| Formula | Space group | Method | Result |
|---|---|---|---|
| Cu2 Mn1 P1 Se3 Si1 | C2/c | ML-r2SCAN meta-GGA | hole polaron mass 0.95 m_e |
| BaNiO2 (barium nickel oxide) | Pnma | ML-r2SCAN meta-GGA | bulk over shear modulus 2.63 |
| Na2Nd6Nb3CuSe12 | P21/m | ML-r²SCAN+rVV10 and r²SCAN | highest polar longitudinal frequency 266 cm-1 |
| Fe6As2C | P4/mmm | ML-r2SCAN meta-GGA | magnetisation 0.145 T |
| Bi2O2Se (112)/Ca4Sb2O (001) stack | - | ML-r²SCAN+rVV10 with HSE06 band edges | conduction offset (film less substrate) -1.72 eV |
| K4 Ni1 O6 Se1 | C2 | ML-r²SCAN+U | distance to the next valence band of its spin 0.023 eV |
| intermetallic Zr2ZnIn | P4/mmm | ML-r2SCAN meta-GGA | interband ε2 (2 eV) 15.1 |
| intermetallic MnAuTaNa4 | P-4m2 | ML-r²SCAN+rVV10 | density 4.96 g/cm³ |
| intermetallic Ba4Mg5 | P6_3/mmc | ML-r2SCAN meta-GGA | zero point energy 19.6 meV/atom |
| V9InPdRu3Au6 | P4/mmm | ML-r2SCAN meta-GGA | reflectance (633 nm) 59.1 % |
| Ga2MgTe2 (gallium magnesium telluride) | R-3m | ML-r2SCAN meta-GGA | Debye temperature of the mean phonon frequency 223 K |
| Mo2N (001) grown on Ta2C (01-11) | - | ML-r²SCAN+rVV10 | contact potential -0.86 eV |